A fitted model's guesses for possibly hypothetical materials.

## LaSc7O12 in C2/c
ML-r2SCAN results
electronic permittivity: 4.37